Estimates, from a fitted model

Columns: ML-estimated heat of formation [eV per atom]; ML-estimated hardness H [GPa]; ML-estimated thermal conductivity [W/(cm K)]; ML-estimated linear thermal expansion coefficient [10⁻⁶/K]; ML-estimated atomic volume [Å^3]
Pt$_{3}$SrO$_{6}$, -1.21 9.5 0.0495 8.6 12.32
Ag$_{3}$YSe$_{3}$, -0.84 1.03 0.00486 14.8 23.0
Y$_{2}$SeO$_{2}$ (space group P$\bar{3}$m1), -3.57 6.1 0.080 10.1 17.17
PrErO$_{3}$, -3.84 7.5 0.0208 9.1 14.62
Zr$_{0.9114}$Hf$_{0.0186}$Se$_{2}$, -1.51 1.68 0.056 13.9 25.1
Rh$_{2}$Bi, -0.11 3.52 0.081 11.9 16.92
Co$_{2}$SiTe$_{4}$ (space group Pnma), -0.23 3.38 0.0164 14.0 23.1
Pt$_{2}$S$_{5}$, -0.36 3.72 0.248 11.3 18.48
NdS$_{3}$, -1.59 2.91 0.0235 13.4 21.8
CsN0.94Li0.06H2, -0.34 1.71 0.0113 26.4 17.28
Ge$_{3}$Mo, -0.13 6.6 0.085 11.2 16.06
KZn2Cl5, -1.66 0.73 0.0095 26.8 26.6
Zn$_{11}$Sm, -0.24 4.46 0.309 19.6 15.99
NbIn$_{0.59}$Ag$_{1.41}$, 0.03 3.05 0.182 11.6 17.91
Ni$_{4}$Y$_{3}$, -0.44 4.63 0.108 13.4 18.24
GdFe$_{8.8}$Ga$_{3.2}$, -0.19 7.0 0.126 12.8 13.62
Al$_{4}$Nb$_{5}$, -0.39 10.8 0.202 8.5 16.62
CISb (space group R3m), 0.71 2.09 0.0347 22.3 32.2
Zr3Mn (space group Pm-3m), -0.11 3.85 0.085 9.4 20.2
CuEuS$_{2}$ (space group R$\bar{3}$m), -1.48 2.29 0.0178 12.6 20.2
SeF4, -1.68 1.07 0.0128 35.9 15.68
Tl2Cl3N, -0.58 0.438 0.00460 32.7 27.4
NaAlH$_{2}$PbO$_{5}$, -1.78 4.34 0.0231 13.1 10.58
Li2AlH5, -0.25 3.05 0.0485 17.3 9.22
Al$_{3}$Zn$_{4}$BiO$_{10}$ (space group Cm), -2.38 7.5 0.0259 4.8 12.06
Tl$_{2}$S$_{3}$ (space group Ia$\bar{3}$), -0.23 0.68 0.0074 20.5 25.9
Ge$_{4}$Bi$_{2}$S$_{7}$ (space group R3m), -0.42 1.36 0.0105 12.8 23.3
BiS$_{0.87}$Se$_{0.13}$I (space group Pnma), -0.39 0.75 0.0064 22.5 30.2
PrFe2, -0.01 3.62 0.087 11.5 17.70
Li2BaI2O7, -1.51 2.31 0.0087 27.8 15.67
Nd$_{2}$Ge$_{2}$O$_{7}$ (space group Fd$\bar{3}$m), -2.93 13.6 0.0401 8.5 11.71
Gd$_{2}$NaI$_{3}$Cl$_{4}$, -2.10 1.04 0.0064 25.4 31.6